Predictions of a model fitted to DFT for possibly hypothetical materials (not simulated directly)

Crystal; Method; Remark; φBn [eV]
1L BiOBr contacted by Cr (100); ML-r2SCAN+rVV10 with HSE06 band edges; this method failed a lab check; -0.7
1L GaS contacted by Pd (100); ML-r2SCAN+rVV10 with HSE06 band edges; this method failed a lab check; 1.1
1L GaSe contacted by PdTe2; ML-r2SCAN+rVV10 with HSE06 band edges; this method failed a lab check; 1.3
monolayer Bi2Te3 on Ir(111); ML-r2SCAN+rVV10 with HSE06 band edges; this method failed a lab check; -0.6
1L HfSe2 contacted by TiN (100); ML-r2SCAN+rVV10 with HSE06 band edges; this method failed a lab check; 0.1
1L InSe contacted by TiTe2; ML-r2SCAN+rVV10 with HSE06 band edges; this method failed a lab check; 0.9
1L MoTe2 contacted by 1T-TaS2; ML-r2SCAN+rVV10 with HSE06 band edges; this method failed a lab check; 1.2
1L BiOI contacted by V (110); ML-r2SCAN+rVV10 with HSE06 band edges; this method failed a lab check; -0.6
monolayer TiS3 on Cr(110); ML-r2SCAN+rVV10 with HSE06 band edges; this method failed a lab check; 0.0
1L WS2 contacted by Sb (01-12); ML-r2SCAN+rVV10 with HSE06 band edges; this method failed a lab check; 0.5
1L BiOCl contacted by Cr (110); ML-r2SCAN+rVV10 with HSE06 band edges; this method failed a lab check; -0.3
1L α-In2Se3 (octahedral In down) contacted by VN (100); ML-r2SCAN+rVV10 with HSE06 band edges; this method failed a lab check; -0.5
1L ZrSe2 contacted by Ni (110); ML-r2SCAN+rVV10 with HSE06 band edges; this method failed a lab check; 0.3
1L ZrS3 contacted by VS2; ML-r2SCAN+rVV10 with HSE06 band edges; this method failed a lab check; 0.9
1L Bi2Se3 contacted by RuO2 (110); ML-r2SCAN+rVV10 with HSE06 band edges; this method failed a lab check; -0.1
1L WSi2N4 contacted by Ca2N; ML-r2SCAN+rVV10 with HSE06 band edges; this method failed a lab check; 0.2
1L antimonene contacted by Pd (111); ML-r2SCAN+rVV10 with HSE06 band edges; this method failed a lab check; 1.0
monolayer ZrS2 on HfSiS; ML-r2SCAN+rVV10 with HSE06 band edges; this method failed a lab check; 0.3
1L MoSSe (Se side down) contacted by ZrC (100); ML-r2SCAN+rVV10 with HSE06 band edges; this method failed a lab check; 0.5
monolayer h-BN on Ag(110); ML-r2SCAN+rVV10 with HSE06 band edges; this method failed a lab check; 2.3
1L PtTe2 contacted by ZrTe2; ML-r2SCAN+rVV10 with HSE06 band edges; this method failed a lab check; 0.9
1L BiOI contacted by Au (111); ML-r2SCAN+rVV10 with HSE06 band edges; this method failed a lab check; -0.2
1L HfS2 contacted by Al (110); ML-r2SCAN+rVV10 with HSE06 band edges; this method failed a lab check; 0.3
1L GeSe contacted by Fe (110); ML-r2SCAN+rVV10 with HSE06 band edges; this method failed a lab check; 1.0
monolayer WSi2N4 on 1T-TaSe2; ML-r2SCAN+rVV10 with HSE06 band edges; this method failed a lab check; 2.0
1L ZrSe2 contacted by NbS2; ML-r2SCAN+rVV10 with HSE06 band edges; this method failed a lab check; 1.0
1L α-In2Se3 (octahedral In down) contacted by Ru (10-10); ML-r2SCAN+rVV10 with HSE06 band edges; this method failed a lab check; 0.0
1L WSSe (Se side down) contacted by In (001); ML-r2SCAN+rVV10 with HSE06 band edges; this method failed a lab check; 0.8
1L ZrSe2 contacted by Cu (110); ML-r2SCAN+rVV10 with HSE06 band edges; this method failed a lab check; 0.2
1L SnO contacted by Sn (101); ML-r2SCAN+rVV10 with HSE06 band edges; this method failed a lab check; 1.8
1L InSe contacted by Zr (10-10); ML-r2SCAN+rVV10 with HSE06 band edges; this method failed a lab check; 1.0
monolayer ZrS2 on Ir(111); ML-r2SCAN+rVV10 with HSE06 band edges; this method failed a lab check; 0.7